crystal  space group  system  functional  remark  result
MgAlNi4 intermetallic  Cmmm, No. 65  -  ML-DFT (r2SCAN)  -  ΔE_f -0.27 eV atom⁻¹
BaCu2As2  P4/nmm  -  ML-DFT (r2SCAN)  -  predicted bandgap energy 0.00 eV
amorphous Co75Nb15Fe10  -  -  ML-DFT (r2SCAN)  a learned potential made the glass  per-atom formation energy 0.08 eV atom⁻¹
amorphous ZnO0.362N0.425  -  -  ML-r2SCAN+rVV10  a learned potential made the glass  density 5.34 g/cc
Nb8C3N2  C2/m, No. 12  -  ML-DFT (r2SCAN)  -  predicted bandgap energy 0.00 eV
Pt(111) on Ti-ended CaTiO3(010) (orthorhombic perovskite structure)  -  -  ML-r2SCAN+rVV10 with HSE06 band edges  -  Φ_Bn 1.11 eV
LaHf3Ti9In3 intermetallic  P63mc, No. 186  -  ML-DFT (r2SCAN)  -  ΔE_f -0.12 eV atom⁻¹
amorphous (HfO2)0.39(ZrO2)0.352(La2O3)0.138(Al2O3)0.119  -  -  ML-r2SCAN+rVV10  a learned potential made the glass  per-atom formation energy -3.65 eV atom⁻¹
MgCO2  Amm2, No. 38  -  ML-DFT (r2SCAN)  without LO-TO splitting  maximum zone-center phonon frequency (no LO-TO splitting) 1655 cm⁻¹
Mn3SiSe5  I-4m2  (116) surface  ML-r2SCAN+rVV10  -  specific surface energy 0.56 J/m2
ScMg2Sn intermetallic  P42/mnm, No. 136  (110) face  ML-DFT (r2SCAN)  -  workfunction 3.54 eV
TbZn(110) on top of Ti(0001), lattice match 3  -  -  ML-r2SCAN+rVV10  this method failed a lab check  ideal work of separation 3.08 J/m2
Ba5P3O12Br  P63/m, No. 176  -  ML-hybrid DFT (HSE06)  -  high-frequency dielectric constant 2.86
TiAl(101)/Ni2Si(210) interface  -  -  ML-r2SCAN+rVV10  this method failed a lab check  ideal work of separation 3.83 J/m2
GaSr2Ba4Te3S2(111) surface  P4/mmm, No. 123  -  ML-r2SCAN+rVV10  -  specific surface energy 0.50 J/m2
BiAgSeS  R3, No. 146  at 300 K  ML-DFT (r2SCAN)  -  isotope-pure lattice thermal conductivity (LTC) 0.54 W/(m·K)
GaN(0001)/ScRh3 interface  -  -  ML-r2SCAN with HSE06 band edges  this method failed a lab check  Φ_Bn 1.45 eV
lead hafnium sulfide PbHfS3  R3c, No. 161  hafnium vacancy (VHf), in the growth that favours it most  ML-r2SCAN+rVV10 with HSE06 band edges  further charges may be stable  energy of defect formation with the Fermi level at the gap centre 0.84 eV
amorphous (GeO2)0.608(TiO2)0.206(ZrO2)0.155(Nb2O5)0.031  -  -  ML-r2SCAN with HSE06's shift  a learned potential made the glass; this method failed a lab check  predicted E_Tauc 4.67 eV
Pb(100) contact to monolayer SnS2  -  -  ML-r2SCAN+rVV10  -  unrelaxed interfacial cleavage energy 0.46 J/m2
ordered In0.2Ga0.8As  Imm2, No. 44  -  ML-r2SCAN+rVV10  -  Tr(κ_L)/3 of the isotopically pure material at 300 K (BTE, r2SCAN functional) 20.7 W/(m·K)
gold indium germanide Au5In2Ge  P1, No. 1  -  ML-DFT (r2SCAN)  -  predicted bandgap energy 0.00 eV
O-terminated diamond(111)/Pd2Ga interface  -  -  ML-r2SCAN with HSE06 band edges  this method failed a lab check  Φ_Bn 4.09 eV
amorphous (GeO2)0.719(SrO)0.24(Al2O3)0.042  -  -  an ML model of a learned potential  -  density 3.72 g/cc